Estimated by a model fitted to DFT

compound; symmetry; system; functional; remark; result
monoclinic O2Zr; P2_1/c; Ba_Zr-Be_Zr complex; estimated HSE06 hybrid DFT; shallow levels aren't counted; transition level above valence band (-2/-4) 2.57 eV
o-HfO2; Pca2_1; Br_O-Si_Hf complex; estimated HSE06 hybrid DFT; -; binding energy (positive if they attract) (Br_O(+3) + Si_Hf(+1) → Br_O–Si_Hf(+4)) 1.08 eV